Machine-learning estimates, not calculations

Calculations on P4/nmm InBi(001) on Pm-3m Pd3Sn(100) with estimated r²SCAN+rVV10 yield an interface separation energy of 2.44 J m-2.